compound, symmetry, case, method, remark, result
lead cadmium oxide (PbCd6O8), Fm-3m, -, ML-r2SCAN meta-GGA, -, electronic permittivity by r2SCAN 5.3
AlSb(111)A [F-43m]/LaAlO3(10-14) [R-3c] interface, -, -, ML-r2SCAN+rVV10 with HSE06 band edges, -, valence offset (film less substrate) 4.0 eV
BaZnSeS, R3m, (02-21) slab, ML-r2SCAN meta-GGA, -, ionization energy 4.5 eV
CsYSiO4, Pnma, -, ML-HSE06 hybrid DFT, -, predicted band gap 6.1 eV
mercury cadmium tin sulfide (HgCdSnS4), I-4, -, ML-r2SCAN+rVV10, -, formation energy -0.5 eV/atom
amorphous Sb54Ga32In14 oxide, -, -, ML-r2SCAN+rVV10, a learned potential made the glass, formation energy -1.7 eV/atom
interface between W(110) and baryte-type BaSO4(100), -, -, ML-r2SCAN+rVV10 with HSE06 band edges, -, electron barrier 3.1 eV
"Ga–Si–Te–Se–S glass (7 at.% Ga, 20 at.% Si, 28 at.% Te, 15 at.% Se and 30 at.% S)", -, -, ML-HSE06 hybrid DFT, a learned potential made the glass, predicted gap without tail states 2.0 eV